Surrogate-model predictions

Crystal, Theory, Remark, Result
P-31m Ta2N(10-10) on P6/mmm YCo5(10-10), ML-estimated r²SCAN+rVV10, -, ideal work of separation (W_sep) 4.4 J/m2
rhodium(001) on top of Ta-terminated ditantalum nitride (0001), ML-estimated r²SCAN+rVV10, "this method has passed no lab check, and failed one on pairs that react", separation work 7 J/m2
Zr₂InN(0001) deposited on copper monotelluride (001), ML-estimated r²SCAN+rVV10, -, ideal work of separation (W_sep) 2.4 J/m2
lead(001) on top of lanthanum aluminate (10−10), ML-estimated r²SCAN+rVV10, this method failed a lab check: a work of adhesion's change between two substrates, separation work 0.5 J/m2
P6/mmm YCo5(11-21) on Fm-3m CsH(100), ML-estimated r²SCAN+rVV10, this method failed a lab check: work of separation, ideal work of separation (W_sep) 1.1 J/m2
cerium(001) on top of α-cristobalite-structured silica(111), ML-estimated r²SCAN+rVV10, this method failed a lab check: a work of adhesion's change between two substrates, separation work 1.7 J/m2
Pmc21 AlInN2(010) [wurtzite (10-10)] on P4/nmm BiOBr(001), ML-estimated r²SCAN+rVV10, -, ideal work of separation (W_sep) 0.4 J/m2
Ba₂ZrS₄(001) deposited on osmium monosilicide (100), ML-estimated r²SCAN+rVV10, -, ideal work of separation (W_sep) 1.9 J/m2